ML estimates for materials that may not exist (not first-principles results):

* CaBe8N6 (I-4), neutral Ca monovacancy (V_Ca), under calcium-rich conditions: ML-r²SCAN formation energy 4.93 eV
* Ca3RuO5 (Pmma), neutral O monovacancy (V_O), under oxygen-rich conditions: ML-r²SCAN formation energy 4.06 eV
* Zn2Sn2Sb3N (C2), neutral Zn monovacancy (V_Zn), under zinc-rich conditions: ML-r²SCAN formation energy 1.22 eV
* Cu3Au2In (Pmc21), neutral Cu monovacancy (V_Cu), under copper-rich conditions: ML-r²SCAN formation energy 0.17 eV
* ScMgAu2 (P4/mmm), neutral Sc monovacancy (V_Sc), under scandium-rich conditions: ML-r²SCAN formation energy 2.25 eV
* Be3Nb16O23 (Cmmm), neutral Be monovacancy (V_Be), under beryllium-rich conditions: ML-r²SCAN formation energy 1.77 eV
* Y2Te2S (Pbcn), neutral S monovacancy (V_S), under sulfur-rich conditions: ML-r²SCAN+rVV10 formation energy 4.82 eV
* Rb2FeNpO6 (Fm-3m), neutral O vacancy, O-rich: ML-r²SCAN+U formation energy 1.83 eV
* Sb2(GeAs2)As2 (Aea2), neutral Ge monovacancy (V_Ge), under germanium-rich conditions: ML-r²SCAN formation energy 1.18 eV
* Hf3Co8Si (R3m), neutral Si vacancy, Si-rich: ML-r²SCAN formation energy 2.09 eV
* As4O6 (Fd-3m), neutral O monovacancy (V_O), under oxygen-rich conditions: ML-r²SCAN formation energy 3.09 eV
* Sr4Ir3O10 (P21/c), neutral O monovacancy (V_O), under oxygen-rich conditions: ML-r²SCAN formation energy 3.14 eV
* U6Te9Mo5 (C2/m), neutral Te monovacancy (V_Te), under tellurium-rich conditions: ML-r²SCAN formation energy 3.29 eV
* Hf2TcOs (Fm-3m), neutral Os monovacancy (V_Os), under osmium-rich conditions: ML-r²SCAN formation energy 2.76 eV
* Sr2MoO4 (I4/mmm), neutral O vacancy, O-rich: ML-r²SCAN formation energy 5.38 eV
* La2YZrBi5 (P-6m2), neutral La monovacancy (V_La), under lanthanum-rich conditions: ML-r²SCAN+rVV10 formation energy 4.11 eV
* Sc2GaN (P63/mmc), neutral N monovacancy (V_N), under nitrogen-rich conditions: ML-r²SCANh formation energy 5.22 eV
* Eu4TaAl3P4 (Cmcm), neutral P monovacancy (V_P), under phosphorus-rich conditions: ML-r²SCAN formation energy 3.68 eV
* LaYb3Sn6O7 (C2/m), neutral O monovacancy (V_O), under oxygen-rich conditions: ML-r²SCAN formation energy 5.05 eV
* Na2MgHf2N4 (P3m1), neutral N monovacancy (V_N), under nitrogen-rich conditions: ML-r²SCAN formation energy 3.35 eV
* K5V2O6(O2)3 (P1), neutral vanadium monovacancy (v_V), under vanadium-rich conditions: ML-r²SCAN formation energy 10.16 eV
* CaNi3O6 (P63/m), neutral O vacancy, O-rich: ML-r²SCAN+U formation energy 1.65 eV
* PrNi5 (P6/mmm), neutral Pr vacancy, Pr-rich: ML-r²SCAN formation energy 4.71 eV
* Ca2CuBe2P3 (P63/mmc), neutral Be monovacancy (V_Be), under beryllium-rich conditions: ML-r²SCAN formation energy 0.84 eV